{"formula": "LaZrAsO6", "sg": "P-31c, no. 163", "case": "(10-12)-oriented surface, from the bulk band edges", "xc": "ML-HSE06", "E_vac − E_CBM [eV]": 2.98}
{"formula": "BaHf2O5", "sg": "Cmcm", "case": "(023) surface, from the bulk band edges", "xc": "ML-r2SCAN", "E_vac − E_CBM [eV]": 1.16}
{"formula": "Fe3AlIr2O9", "sg": "P6_3/mcm, no. 193", "case": "(11-22)-oriented surface, from the bulk band edges", "xc": "ML-HSE06", "E_vac − E_CBM [eV]": 4.06}
{"formula": "Sr5Cu2O8", "sg": "I4/mmm, no. 139", "case": "(100)-oriented surface, from the bulk band edges", "xc": "ML-r2SCAN", "E_vac − E_CBM [eV]": 3.43}
{"formula": "BaAsO3", "sg": "Cmcm", "case": "(130) surface, from the bulk band edges", "xc": "ML-r2SCAN", "E_vac − E_CBM [eV]": 1.95}
{"formula": "Cs2Ca3PtPb3I18", "sg": "Pma2, no. 28", "case": "(010)-oriented surface, from the bulk band edges", "xc": "ML-r2SCAN+rVV10", "E_vac − E_CBM [eV]": 4.76}
{"formula": "LiSiSe2", "sg": "P2/m, no. 10", "case": "(100)-oriented surface, from the bulk band edges", "xc": "ML-r2SCAN", "E_vac − E_CBM [eV]": 3.47}
{"formula": "Sc2(HAsO3)3", "sg": "P63/m", "case": "(10-10) surface, from the bulk band edges", "xc": "ML-r2SCAN", "E_vac − E_CBM [eV]": 2.21}
{"formula": "RbTlBr4", "sg": "Pnna, no. 52", "case": "(011)-oriented surface, from the bulk band edges", "xc": "ML-r2SCAN+rVV10", "E_vac − E_CBM [eV]": 4.96}
{"formula": "ZnGeO3 (zinc metagermanate)", "sg": "P2_1/c, no. 14", "case": "(102)-oriented surface, from the bulk band edges", "xc": "ML-HSE06", "E_vac − E_CBM [eV]": 4.78}
{"formula": "Ni2Ti3O8", "sg": "C2/m, no. 12", "case": "(10-1)-oriented surface, from the bulk band edges", "xc": "ML-r2SCAN", "E_vac − E_CBM [eV]": 4.48}
{"formula": "Ni3ZnO4", "sg": "Pm-3m", "case": "(310) surface, from the bulk band edges", "xc": "ML-r2SCAN", "E_vac − E_CBM [eV]": 2.59}